Estimates for ideal, clean interfaces

{"formula": "cubic Ni3Ge(111) on top of orthorhombic Ca2Si(100)", "xc": "ML-estimated r2SCAN+rVV10", "remark": "this method failed a lab check: work of separation", "interfacial work of separation [J/m^2]": 1.54}
{"formula": "cubic FeCo(110) on top of orthorhombic BaAu2P4(001)", "xc": "ML-estimated r2SCAN+rVV10", "remark": "this method failed a lab check: work of separation", "interfacial work of separation [J/m^2]": 2.96}
{"formula": "monoclinic CoGe(100) on top of cubic LaPd3(100)", "xc": "ML-estimated r2SCAN+rVV10", "interfacial work of separation [J/m^2]": 3.31}
{"formula": "W(110) (Pm-3n) on top of cubic LaH2(110)", "xc": "ML-estimated r2SCAN+rVV10", "interfacial work of separation [J/m^2]": 2.24}
{"formula": "cubic Ag(110) on top of orthorhombic BaI2(001)", "xc": "ML-estimated r2SCAN+rVV10", "remark": "this method failed a lab check: work of separation", "interfacial work of separation [J/m^2]": 0.55}
{"formula": "hexagonal SrAgP(0001) on top of tetragonal Th2N2Te(101)", "xc": "ML-estimated r2SCAN+rVV10", "interfacial work of separation [J/m^2]": 1.39}
{"formula": "Fm-3m YSb(100) on P-6m2 MoC(10-10)", "xc": "ML-estimated r2SCAN+rVV10", "interfacial work of separation [J/m^2]": 1.68}
{"formula": "Pb(111)/ruthenium diboride-type OsB2(110)", "xc": "ML-estimated r2SCAN+rVV10", "remark": "this method has passed no lab check, and failed one on pairs that react", "interfacial work of separation [J/m^2]": 1.49}